Predictions of a model fitted to DFT.

With ML-r²SCAN, we obtain for crystalline ZrWN2 on a-ZrO2, interfacial oxygen 4.5 nm⁻² (remark: a learned potential made the glass; this method failed a lab check) an effective workfunction Φ_eff of 4.2 eV.
With ML-r2SCAN+U, we obtain for Nd2FeP3O15 (C222) (remark: 4f levels left out) an estimated E_g of 1.2 eV.
With ML-r²SCAN, we obtain for Y2Ni7 (R3m, #160) a formation energy of -0.3 eV atom⁻¹.
With ML-r2SCAN+rVV10, we obtain for ordered K0.5Na0.5SbSe2 (P-1, #2) a formation energy of -0.8 eV atom⁻¹.
Calculations on La2Mn2O7 (P-1, #2) with ML-r²SCAN yield a B_0 of 132 GPa.
Calculations on a V (110)/fluorite-type BaF2 (111) stack with ML-r2SCAN+rVV10 (remark: this method failed a lab check) yield an ideal work of separation of 0.8 J m⁻².
Calculations on Rb3Er2Cl9 (0001) (P-3m1, #164) (from the bulk band edges) with ML-HSE (remark: 4f levels left out) yield a valence band maximum below the vacuum level of 7.8 eV.
Calculations on Sc4PdPt5 (C2/m, #12) with ML-r²SCAN yield a modulus of rigidity of 47 GPa.
With ML-r2SCAN+rVV10, we obtain for I4/mmm Sr4P2O(001) on Fd-3m Pd13Te3(111) (remark: this method failed a lab check) an ideal work of separation of 2.2 J m⁻².
With ML-r²SCAN, we obtain for Ca2FeCu3P4 (P-4m2, #115) a modulus of rigidity of 46 GPa.
Calculations on a Ta (110)/SiC (10−10) (4H type) stack with ML-r2SCAN+rVV10 with HSE06 band edges yield a barrier height Φ_Bn of 1.4 eV.
Calculations on BiOCl (001) deposited on HfSiO4 (100) with ML-r2SCAN+rVV10 (remark: this method failed a lab check) yield an ideal work of separation of 0.4 J m⁻².